Surrogate-model predictions

With estimated HSE06, we obtain for the (La$_{Hf}$ + Sn$_{Hf}$) complex in ferroelectric orthorhombic HfO$_2$ (remark: shallow levels aren't counted) a transition level above valence band (+2/+1) of 0.38 eV.
Calculations on the (Na$_{i}$ + O$_{i}$) complex in cubic Y$_2$O$_3$ with surrogate HSE06 (remark: shallow levels aren't counted) yield a transition level above valence band (+1/-1) of 1.73 eV.
Calculations on Y on In's site next to interstitial Co in bixbyite In2O3 (Ia-3) with ML-predicted HSE06 (remark: shallow levels aren't counted) yield a transition level above valence band (+3/+2) of 0.71 eV.
With ML-estimated HSE06, we obtain for the (Mg$_{Si}$ + Mg$_{Si}$) complex in zircon-type HfSiO$_4$ (remark: shallow levels aren't counted) a transition level above valence band (-2/-3) of 2.38 eV.
With ML-HSE06, we obtain for Re on Ga's site next to Re on Ga's site in zinc-blende GaAs (F-43m) (remark: shallow levels aren't counted) a transition level above valence band (0/-1) of 1.2 eV.
With estimated HSE06, we obtain for Cu on Zr's site next to Ti on Hf's site in HfZrO4 (Pc) (an ordered alloy) (remark: shallow levels aren't counted) a transition level above valence band (-3/-4) of 4.25 eV.
With ML-HSE06, we obtain for the (Hf$_{Zn}$ + Mn$_{i}$) complex in O1 Zn1 (remark: shallow levels aren't counted) a transition level above valence band (+4/+3) of 0.91 eV.
With ML-HSE06, we obtain for Ge on C's site next to interstitial Ni in C (Fd-3m) (remark: shallow levels aren't counted) a transition level above valence band (+1/0) of 2.13 eV.
Calculations on the (Se$_{Si}$ + H$_{i}$) complex in Si with ML-HSE06 (remark: shallow levels aren't counted) yield a transition level above valence band (+1/0) of 1.04 eV.
Calculations on the (Br$_{O}$ + Cu$_{Al}$) complex in theta-Al$_2$O$_3$ (C2/m) with ML-predicted HSE06 (remark: shallow levels aren't counted) yield a transition level above valence band (+1/0) of 1.39 eV.
With ML-estimated HSE06, we obtain for Nb on Zr's site next to Ti on Zr's site in monoclinic ZrO2 (P21/c) (remark: shallow levels aren't counted) a transition level above valence band (-1/-2) of 4.66 eV.
With estimated HSE06, we obtain for the (Al$_{Si}$ + Mg$_{C}$) complex in beta-SiC (remark: shallow levels aren't counted) a transition level above valence band (0/-1) of 1.52 eV.
With ML-HSE06, we obtain for the (C$_{N}$ + Mn$_{i}$) complex in Ga1 N1 (remark: shallow levels aren't counted) a transition level above valence band (0/-1) of 3.13 eV.
With ML-predicted HSE06, we obtain for the (Mo$_{Ga}$ + Vac$_{Ga}$) complex in beta-Ga$_2$O$_3$ (C2/m) (remark: shallow levels aren't counted) a transition level above valence band (+1/0) of 1.22 eV.
Calculations on the (As$_{N}$ + Zr$_{Al}$) complex in Al1 N1 with surrogate HSE06 (remark: shallow levels aren't counted) yield a transition level above valence band (+2/+1) of 0.74 eV.
Calculations on the (Fe$_{W}$ + Si$_{W}$) complex in 2H-WSe$_2$ with ML-HSE06 (remark: shallow levels aren't counted) yield a transition level above valence band (-1/-2) of 0.85 eV.